Crystal & Functional & Remark & Young's modulus [GPa] \\
\hline
amorphous Ge16Se65Te19 & ML-r²SCAN+rVV10 & a learned potential made the glass & 14.6 \\
amorphous Ca79Ti14Mo5W2 & ML-r²SCAN & a learned potential made the glass; the modulus is about 15% above a fully relaxed glass's & 19.5 \\